Predictions of a model fitted to DFT for real and hypothetical materials (not first-principles results).

We ran ML-r2SCAN, quasi-harmonic to first order on Sn3CN [Pm-3m] and found that its direction-averaged linear expansion coefficient αL(300 K) computed with the r2SCAN functional is 13.5 ×10⁻⁶ K⁻¹.
We ran ML-r2SCAN, quasi-harmonic to first order on GdAuIr2 [Cmcm] and found that its direction-averaged linear expansion coefficient αL(300 K) computed with the r2SCAN functional is 9.5 ×10⁻⁶ K⁻¹.
We ran ML-r2SCAN on CuS (copper(II) sulfide) [I4_1md, tetragonal] and found that its mean linear CTE at 300 K is 10.9 ×10⁻⁶ K⁻¹.
When ThTi2O6 (thorium titanate) [C2/c, monoclinic] is calculated with ML-r2SCAN, quasi-harmonic to first order, the direction-averaged linear expansion coefficient αL(300 K) computed with the r2SCAN functional is 7.1 ×10⁻⁶ K⁻¹.